Estimates, from a fitted model

GaO is associated with an ML-estimated enthalpy of formation of -1.98 eV atom⁻¹.
fwiw the ML-estimated volume per atom of NdAgS2 is 22.9 Å³
The ML-estimated volume per atom of CeFO is on the order of 15.09 Å³.
Using ZrNi6P6? Its ML-estimated characteristic Debye temperature is 510 K.
Typical value at room temperature, ML-estimated lattice part of the thermal conductivity of Ho5(CrSb)2: 4.34 W/m·K
Hg0.97Cd0.03Br -> ML-estimated bandgap: 2.84 electronvolts
Bear in mind that Li1.4Cu0.6ZnSnS4 has an ML-estimated band gap of 1.89 electron volts.
ML-estimated bulk modulus K [BaZnSbCl] = 36.3 GPa